Properties predicted by machine learning for materials that may not exist (not calculations).

* Ar(110) deposited on Cu2HgSiSe4(110): ML-r2SCAN+rVV10 with HSE06 band edges conduction band discontinuity ΔE_c (positive if higher in Ar) 3.8 eV
* AlAs(110) deposited on SrMoO4(001): ML-r2SCAN+rVV10 with HSE06 band edges conduction band discontinuity ΔE_c (positive if higher in AlAs) 0.6 eV